Ge6La3Ni2 [Cmmm] by ML-r²SCAN → vib. free energy (1000 K) -431 meV per atom
Ca2O13P2Sr2Zn4 [Amm2] by ML-r²SCAN → vib. free energy (1000 K) -225 meV per atom
CMn3Na2O11V2 [P63/m] by ML-r²SCAN+U → vib. free energy (1000 K) -212 meV per atom
Cl8Rb2Sr [I422] by ML-r²SCAN → vib. free energy (1000 K) -475 meV per atom